Estimates, from a fitted model

# ML-estimated band gap E_g [electron volts]; ML-estimated Debye temperature θ_D [kelvin]
CuTiO3 (copper titanate) is 2.5 451
Zn6S5F2 is 2.9 320
Bi2Se0.97S0.03I2O11 is 3.7 231
YV0.6Tl0.4O3 is 2.6 373
Rh2VZn0.98Cu0.02O6 is 1.4 410
BaCu0.99Cs0.01SF (P4/nmm) is 3.2 296
Cs3K7Bi3Cl19 is 3.3 163
Rb0.45K0.55Si2H3O6 is 6.9 412
CuSb0.06Bi0.94SCl2 is 1.3 206
C0.3N0.7 is 3.9 285
La3BC2Br1.25F0.75 is 1.4 277
Cu0.8Ni0.2N3 is 3.3 254
Mg0.7Mn0.3SiN2 is 4.3 769
CsLiGeS3 is 3.2 209
MnSe0.95Te0.05 is 2.9 216
K9.9Cs0.1Zn4Ge4S17 is 3.3 236
TlGdS2 is 2.2 204
Sr2InBiSe5 is 1.8 198
Y2V2IO9 is 3.1 387
Ba5Ga3.6Al0.4Se10 is 2.3 191
Na3CrMoO4F7 is 3.4 299
VSbH4Cl6 is 2.4 189
TiS0.9W0.1O5 is 3.3 470
Cl16Cs4PbTi2 is 2.3 141
CdK2Se9Te5 is 1.4 155
Li4Se4Zr is 2.6 254
Se0.98S0.02 is 1.9 149
Ba2Eu0.6Tb0.4Cl7 is 3.6 198
Sn2SbS1.61Se0.39I3 is 1.6 146
La0.95In0.05B3O6 is 6.8 552
CuGa0.95In0.05Te2 is 1.3 226
Al0.05In1.95Se3 is 1.8 181